formula	symmetry	method	result
hexagonal Mg15Si	P-6m2	ML-r²SCAN	bare plasma frequency ω_pl 5.24 eV
orthorhombic Ti5Au6Sn	Immm	ML-r²SCAN	bare plasma frequency ω_pl 2.74 eV
rhombohedral Y5Hf7Zn6Cr3Pt27	R3m	ML-r²SCAN	bare plasma frequency ω_pl 2.10 eV
trigonal ScTiSnN	P-3m1	ML-r²SCAN	bare plasma frequency ω_pl 4.11 eV
monoclinic Ge6ON5	C2/m	ML-r²SCAN	bare plasma frequency ω_pl 3.69 eV
TaPd4Ir	F-43m	ML-r²SCAN	bare plasma frequency ω_pl 3.96 eV
orthorhombic MnFe2Al2	Cmmm	ML-r²SCAN	bare plasma frequency ω_pl 3.74 eV
orthorhombic WMnB2	Amm2	ML-r²SCAN	bare plasma frequency ω_pl 4.03 eV
Ba2NiRhSn4	Amm2	ML-r²SCAN	bare plasma frequency ω_pl 3.75 eV
monoclinic Ba3Ni7Ga4	C2/m	ML-r²SCAN	bare plasma frequency ω_pl 2.66 eV
tetragonal Y2Pd4SnAu3	P-4m2	ML-r²SCAN	bare plasma frequency ω_pl 4.36 eV
tetragonal Pd6InSb	P4/mmm	ML-r²SCAN	bare plasma frequency ω_pl 2.69 eV
monoclinic CaLaAl4ZnCu3	C2/c	ML-r²SCAN	bare plasma frequency ω_pl 4.10 eV
rhombohedral Y2Zn16Ga	R3m	ML-r²SCAN	bare plasma frequency ω_pl 4.30 eV
orthorhombic SnSe (tin selenide)	Imm2	ML-r²SCAN+rVV10, from the Fermi surface	average plasma frequency 1.16 eV
Nb18N19	Pmm2	ML-r²SCAN	bare plasma frequency ω_pl 2.75 eV
LaSc4Zn2Ga3Pt3	Cmcm	ML-r²SCAN	bare plasma frequency ω_pl 2.69 eV
VW2Te4S2	P3m1	ML-r²SCAN+rVV10	bare plasma frequency ω_pl 0.68 eV
trigonal Sr8Sc3Al2Pd3Pt3	P3m1	ML-r²SCAN+rVV10	bare plasma frequency ω_pl 2.00 eV
tetragonal Ba2Fe5Ga3	P-4m2	ML-r²SCAN	bare plasma frequency ω_pl 2.54 eV
orthorhombic YAg2Zn10	Fmmm	ML-r²SCAN	bare plasma frequency ω_pl 5.50 eV
monoclinic TiNi5C6	C2/m	ML-r²SCAN	bare plasma frequency ω_pl 3.01 eV
rhombohedral Ba2Sn	R-3m	ML-r²SCAN	intraband plasma energy at the r2SCAN level 0.58 eV
Sr3Ca3Mg4Zn2	R-3m	ML-r²SCAN	bare plasma frequency ω_pl 3.42 eV
hexagonal Hf2ZrO3	P-62m	ML-r²SCAN+U	bare plasma frequency ω_pl 1.35 eV
tetragonal BaEr2Au3	P4/mmm	ML-r²SCAN	bare plasma frequency ω_pl 4.54 eV
monoclinic Sm4Ni4Ga3	C2/c	ML-r²SCAN	bare plasma frequency ω_pl 2.38 eV
NH4AuBr3	Pmc21	ML-r²SCAN+rVV10	bare plasma frequency ω_pl 2.73 eV
cubic TaFeIrZn	F-43m	ML-r²SCAN	bare plasma frequency ω_pl 2.00 eV
tetragonal V3PdCr2	P4/mmm	ML-r²SCAN	bare plasma frequency ω_pl 3.45 eV
orthorhombic TaNbP	Fmmm	ML-r²SCAN	bare plasma frequency ω_pl 4.20 eV
tetragonal Hf2Cu2Ga	P4/mbm	ML-r²SCAN	bare plasma frequency ω_pl 3.47 eV